{"compound": "Na3P", "space_group": "P63/mmc", "system": "(0001) surface, from the bulk band edges", "method": "ML-r²SCAN+rVV10", "ionization energy [eV]": 2.73}
{"compound": "Y2CaO4", "space_group": "#61", "system": "T = 300 K", "method": "ML-r²SCAN", "κ_L (isotopically pure) [W/m-K]": 5.9}